All values below are estimates from a machine-learned model of what the named method would give, not calculations or measurements. Some random noise has been added.

Checked the ML-predicted r2SCAN bulk-to-interface segregation energy for interstitial Cl located at the Si (001)/BaGe boundary (remark: an idealized interface) and got -6.6 eV.
Entry for one Ti atom in an interstitial position at the buried interface of LaSe-covered Si (111) (remark: an idealized interface): ML-predicted r2SCAN bulk-to-interface transfer energy (dopant energy at the best interface site minus that in the semiconductor) = -1.3 eV.
We consider an interface between Y3Si5 and Ge (110) containing interstitial Cl (remark: an idealized interface), for which the ML-predicted r2SCAN interface segregation energy (referenced to the dopant inside the semiconductor, negative if the best interface site attracts it) is about -4.24 eV.
For interstitial Hf sitting between the Au (fcc) film and the Si (111) surface (remark: an idealized interface), the segregation energy expected from ML-predicted r2SCAN is -3.48 eV.
Checked the ML-predicted r2SCAN interface segregation energy (referenced to the dopant inside the semiconductor, negative if the best interface site attracts it) for an interface between RhGa and Si (111) containing an extra Pt atom between lattice sites (remark: an idealized interface) and got -1.9 eV.
For reference, the ML-predicted r2SCAN dopant segregation energy for an interface between EuSi2 and Ge (110) containing interstitial Nb (remark: an idealized interface) is -3.66 eV.
The ML-predicted r2SCAN value of the dopant segregation energy (positive if the dopant prefers the semiconductor interior to every interface site) for the Mn interstitial at the plane of contact between LaC2 (relaxed from COD 4124622) and Si (001) (remark: an idealized interface) is about -1.6 eV.
The predicted dopant segregation energy (positive if the dopant prefers the semiconductor interior to every interface site) for an interface between Fe3Si and Si (111) containing the Sc_i defect (remark: an idealized interface), using ML-predicted r2SCAN, is -2.66 eV.
For the segregation energy (energy change on moving the dopant from inside the semiconductor to its most stable interface site) for Pd at an interstitial site at the plane of contact between Rh2Sb (relaxed from COD 7222905) and Si (110) (remark: an idealized interface), the ML-predicted r2SCAN value is -1.7 eV.
